# Estimates from a network trained on simulations for known or invented materials

| compound | symmetry | method | elastic constant (C11) [GPa] |
|---|---|---|---|
| Ca6Sr2Se5S7 | R-3m, No. 166 | ML-r2SCAN+rVV10 | 96 |